crystal	symmetry	case	method	E_f [eV]
GeO8TiZr2	P2	neutral O vacancy, at the O-rich extreme	ML-DFT (r2SCAN)	4.77
In2Ti2O7	C2/m	neutral O vacancy, O-rich	ML-hybrid DFT (HSE06)	4.69